compound; symmetry; case; theory; result
Pr3Cu4Ge4; Immm, #71; (001) slab; ML-DFT (r2SCAN); surface formation energy 1.3 J/m^2
ZrNi15Sn4; P4/mmm; (001) surface; ML-DFT (r2SCAN); work function 4.5 eV